Machine-learning estimates for real and hypothetical materials (not first-principles results):

ML-DFT (r2SCAN) run on amorphous SiO2/HfO2 stack with an oxide layer whose cations are 75% dysprosium and 25% praseodymium (remark: a learned potential made the glass; this method failed a lab check; the HfO2 is largely crystalline) finished: change in threshold voltage = -0.45 V
ML-DFT (r2SCAN) run on amorphous SiO2/HfO2 with an oxide layer of 50% V and 50% Y (remark: a learned potential made the glass; this method failed a lab check; the HfO2 is largely crystalline) finished: change in threshold voltage = -0.24 V
ML-DFT (r2SCAN) run on amorphous SiO2/HfO2 stack with an oxide layer whose cations are 50% barium and 50% lanthanum (remark: a learned potential made the glass; this method failed a lab check; the HfO2 is largely crystalline) finished: change in threshold voltage = -1.06 V
ML-DFT (r2SCAN) run on amorphous SiO2/HfO2 with an oxide layer of Tm, at 10.9×10¹⁴ cations/cm² (remark: a learned potential made the glass; this method failed a lab check; the HfO2 is largely crystalline) finished: change in threshold voltage = -0.24 V
ML-DFT (r2SCAN) run on amorphous SiO2/HfO2 stack with an oxide layer whose cations are 75% boron and 25% indium (remark: a learned potential made the glass; this method failed a lab check; the HfO2 is largely crystalline) finished: change in threshold voltage = -0.13 V
ML-DFT (r2SCAN) run on amorphous SiO2/HfO2 stack with an oxide layer whose cations are 50% europium and 50% magnesium (remark: a learned potential made the glass; this method failed a lab check; the HfO2 is largely crystalline) finished: change in threshold voltage = -0.40 V
ML-DFT (r2SCAN) run on amorphous SiO2/HfO2 stack with an oxide layer whose cations are 75% ytterbium and 25% vanadium (remark: a learned potential made the glass; this method failed a lab check; the HfO2 is largely crystalline) finished: change in threshold voltage = -0.16 V
ML-DFT (r2SCAN) run on amorphous SiO2/HfO2 stack with an oxide layer whose cations are 50% protactinium and 50% vanadium at a combined areal density of 3.6×10¹⁴ cm⁻² (remark: a learned potential made the glass; this method failed a lab check; the HfO2 is largely crystalline) finished: change in threshold voltage = -0.26 V
ML-DFT (r2SCAN) run on amorphous SiO2/HfO2 stack with an oxide layer whose cations are 75% europium and 25% calcium (remark: a learned potential made the glass; this method failed a lab check; the HfO2 is largely crystalline) finished: change in threshold voltage = -0.54 V
ML-DFT (r2SCAN) run on amorphous SiO2/HfO2 with an oxide layer of 75% P and 25% Sc (remark: a learned potential made the glass; this method failed a lab check; the HfO2 is largely crystalline) finished: change in threshold voltage = -0.39 V
ML-DFT (r2SCAN) run on amorphous SiO2/HfO2 stack with an oxide layer whose cations are 75% yttrium and 25% tantalum (remark: a learned potential made the glass; this method failed a lab check; the HfO2 is largely crystalline) finished: change in threshold voltage = -0.28 V
ML-DFT (r2SCAN) run on amorphous SiO2/HfO2 stack with an oxide layer whose cations are 75% lanthanum and 25% boron (remark: a learned potential made the glass; this method failed a lab check; the HfO2 is largely crystalline) finished: change in threshold voltage = -0.55 V
ML-DFT (r2SCAN) run on amorphous SiO2/HfO2 stack with an oxide layer whose cations are 75% zirconium and 25% niobium (remark: a learned potential made the glass; this method failed a lab check; the HfO2 is largely crystalline) finished: change in threshold voltage = -0.09 V
ML-DFT (r2SCAN) run on amorphous SiO2/HfO2 stack with an oxide layer whose cations are 75% titanium and 25% magnesium (remark: a learned potential made the glass; this method failed a lab check; the HfO2 is largely crystalline) finished: change in threshold voltage = -0.13 V
ML-DFT (r2SCAN) run on amorphous SiO2/HfO2 stack with an oxide layer whose cations are 75% lanthanum and 25% gallium (remark: a learned potential made the glass; this method failed a lab check; the HfO2 is largely crystalline) finished: change in threshold voltage = -0.52 V
ML-DFT (r2SCAN) run on amorphous SiO2/HfO2 stack with an oxide layer whose cations are 50% gallium and 50% vanadium (remark: a learned potential made the glass; this method failed a lab check; the HfO2 is largely crystalline) finished: change in threshold voltage = -0.02 V
ML-DFT (r2SCAN) run on amorphous SiO2/HfO2 with an oxide layer of 75% Sc and 25% Mo (remark: a learned potential made the glass; this method failed a lab check; the HfO2 is largely crystalline) finished: change in threshold voltage = -0.15 V
ML-DFT (r2SCAN) run on amorphous SiO2/HfO2 with an oxide layer of Sc, at 10.9×10¹⁴ cations/cm² (remark: a learned potential made the glass; this method failed a lab check; the HfO2 is largely crystalline) finished: change in threshold voltage = -0.12 V
ML-DFT (r2SCAN) run on amorphous SiO2/HfO2 stack with an oxide layer whose cations are 50% barium and 50% sodium (remark: a learned potential made the glass; this method failed a lab check; the HfO2 is largely crystalline) finished: change in threshold voltage = -1.50 V
ML-DFT (r2SCAN) run on amorphous SiO2/HfO2 stack with an oxide layer whose cations are 75% germanium and 25% gallium (remark: a learned potential made the glass; this method failed a lab check; the HfO2 is largely crystalline) finished: change in threshold voltage = -0.01 V
ML-DFT (r2SCAN) run on amorphous SiO2/HfO2 stack with an oxide layer whose cations are 75% calcium and 25% lutetium (remark: a learned potential made the glass; this method failed a lab check; the HfO2 is largely crystalline) finished: change in threshold voltage = -0.74 V
ML-DFT (r2SCAN) run on amorphous SiO2–HfO2 dielectric stack whose cesium oxide interlayer contains 3.6×10¹⁴ cations per square centimetre (remark: a learned potential made the glass; this method failed a lab check; the HfO2 is largely crystalline) finished: change in threshold voltage = -2.19 V
ML-DFT (r2SCAN) run on amorphous SiO2/HfO2 with an oxide layer of 75% In and 25% Tl (remark: a learned potential made the glass; this method failed a lab check; the HfO2 is largely crystalline) finished: change in threshold voltage = -0.51 V
ML-DFT (r2SCAN) run on amorphous SiO2/HfO2 stack with an oxide layer whose cations are 75% tantalum and 25% holmium (remark: a learned potential made the glass; this method failed a lab check; the HfO2 is largely crystalline) finished: change in threshold voltage = -0.13 V